Machine-learning estimates:

With ML-r2SCAN meta-GGA, we obtain for Ca3Ru2O7 [Cmc21] (at 300 K) an anharmonic phonon linewidth as a percentage of phonon frequency (weighted by heat capacity) of 2.10.

With ML-r2SCAN meta-GGA, we obtain for Cr2 Hf1 Nb1 [P4/mmm] a 700–1350 nm absorption cross section per volume of a sphere in water in the small-particle limit of 5.96 μm²/μm³.